Q: What does ML-DFT-r2SCAN give for a-Al16Cu30Mo54 (remark: a learned potential made the glass; the modulus is about 15% above a fully relaxed glass's)?
A: The modulus of elasticity is 147 GPa.

Task: estimate the ML-r²SCAN+rVV10 result for melt-quenched amorphous Nb0.7Al0.3O2.2 (remark: a learned potential made the glass).
Answer: modulus of elasticity 79 GPa

Task: estimate the ML-r²SCAN+rVV10 result for amorphous Zr51Mg19Si16Sn14 oxide (remark: a learned potential made the glass).
Answer: modulus of elasticity 123 GPa

Task: estimate the ML-r²SCAN+rVV10 result for amorphous Si80Te20 oxide (remark: a learned potential made the glass).
Answer: modulus of elasticity 58 GPa